Y4PtGa3 (space group Pmm2) was studied in ML-r2SCAN, quasi-harmonic to first order, where its r²SCAN orientation-averaged coefficient of linear thermal expansion at room temperature equals 11.6 10⁻⁶/K.

Within ML-r2SCAN and r2SCAN+rVV10, Ga(TeO3)Br (space group P21/c, #14) is found to have an ion-clamped dielectric constant of 4.18.

Within ML-r2SCAN+rVV10, perovskite CaSnO3(010) covered by body-centered tetragonal In(101) (remark: this method failed a lab check) is found to have a separation work of 1.17 J/m².

Within ML-r2SCAN with HSE06's shift, 43.9Al2O3–48.5SiO2–7.6Ta2O5 glass (mol%) (remark: a learned potential made the glass; this method failed a lab check) is found to have a predicted Tauc gap of 5.46 eV.

Within ML-DFT-r2SCAN, a neutral Au-site vacancy in LaAuIn4 (space group Cmcm, #63) (Au-rich limit) is found to have an E_f of 0.98 eV.

Within ML-r2SCAN+rVV10, amorphous Ge4Te82As14 (remark: a learned potential made the glass) is found to have a ρ of 5.56 g/cc.

RbBaCl3 (space group R3c, #161) was studied in ML-r2SCAN+rVV10, where its mh equals 9.3 mₑ.

In0.5625Al0.3125Ga0.125Sb/In0.625Al0.375Sb on a (001) In0.6875Al0.3125Sb substrate was studied in ML-HSE06+SOC (remark: this method failed a lab check), where its conduction band offset Ec(In0.625Al0.375Sb) − Ec(In0.5625Al0.3125Ga0.125Sb) equals 0.11 eV.

Within ML-DFT-r2SCAN, Sr2Ag5Al5 (space group Amm2) is found to have a compression modulus of 70 GPa.

CsAsO3 (space group Pm-3m, #221) was studied in ML-DFT-r2SCAN, where its compression modulus equals 120 GPa.

Within ML-GW (G0W0@r2SCAN), SiSe (space group Cmc21, #36) is found to have a predicted electronic band gap of 1.39 eV.

Ag on the Sb site in Ag3SbO4 (space group P-43m, #215) (at the allowed chemical potentials that minimize its formation energy) was studied in ML-r2SCAN with HSE06 band edges (remark: further charges may be stable), where its formation energy for EF in the middle of the band gap equals 3.61 eV.

Sr0.5Ca0.5TiO3/PbTiO3 on a (001) Sr0.5Ca0.5HfO3 substrate was studied in an ML model of a dielectric-dependent hybrid+SOC (remark: this method failed a lab check), where its valence band offset Ev(Sr0.5Ca0.5TiO3) − Ev(PbTiO3) equals -0.88 eV.

TaFeMo3W6 (space group P4mm, #99) was studied in ML-DFT-r2SCAN, where its E_f equals 0.02 eV atom⁻¹.

Within ML-r2SCAN+rVV10 with HSE06 band edges, a trigonal Ta2C(10-10) contact to X1-La2SiO5(100) (remark: this method failed a lab check) is found to have an electron barrier height of 1.62 eV.

Cu2Ca7O9 (space group P-1, #2) was studied in ML-DFT-HSE06, where its predicted electronic band gap equals 3.30 eV.

BaLaPt10 (space group R32, #155) was studied in ML-DFT-r2SCAN, where its ωp equals 3.67 eV.

Within ML-DD-RSH-CAM, Br replacing Se in ZnSe (space group P63mc, #186) (remark: further charges may be stable) is found to have a (+/0) CTL above the VBM of 3.07 eV.

Ni3WMn2 (space group P4/mmm, #123) was studied in ML-DFT-r2SCAN, where its compression modulus equals 185 GPa.

Within ML-DFT-r2SCAN, Cs2Nb2V2Cd2O13 (space group P21, #4) (remark: without LO-TO splitting) is found to have a highest phonon wavenumber at q = 0 (without LO–TO splitting) of 975 cm⁻¹.

the Be2ReZn (110) surface (space group Fm-3m, #225) was studied in ML-DFT-r2SCAN, where its energy of sulfur adsorption with the regularized-restored SCAN (r²SCAN) functional equals -2.59 eV.

the Li2O(111) (antifluorite structure)–Au(001) interface was studied in ML-r2SCAN+rVV10 with HSE06 band edges, where its electron barrier height equals 5.16 eV.

Within ML-DFT-r2SCAN, Li4Cu2Te3 (space group P-3m1, #164) is found to have an E_f of -0.75 eV atom⁻¹.

Ti5SnSb2 (space group I4/mcm, #140) was studied in ML-DFT-r2SCAN, where its ωp equals 2.28 eV.